Surrogate-model predictions

Task: estimate the ML-estimated r2SCAN+rVV10 result for cubic MgAu (110)/rhombohedral Ni3C (10-14).
Answer: ideal work of separation (W_sep) 3.1 J/m^2

Task: estimate the ML-estimated r2SCAN+rVV10 result for hexagonal Nb5N6 (10-10)/orthorhombic BaI2 (100) (remark: this method failed a lab check: work of separation).
Answer: ideal work of separation (W_sep) 0.9 J/m^2